ML estimates for possibly hypothetical materials (not calculations):

We ran ML-r²SCAN+rVV10 on tetragonal GdPS₄ (space group I4₁/acd) and found that its arithmetic mean of the phonon frequencies is 249 cm^-1. When tetragonal O₁₀Si₄SrZn (space group P4/ncc) is calculated with ML-r²SCAN, the arithmetic mean of the phonon frequencies is 494 cm^-1. When tetragonal MoV (space group I4₁/amd) is calculated with ML-r²SCAN, the arithmetic mean of the phonon frequencies is 212 cm^-1. We ran ML-r²SCAN+rVV10 on orthorhombic Ba₂BiInS₅ (space group Cmc2₁) and found that its arithmetic mean of the phonon frequencies is 157 cm^-1.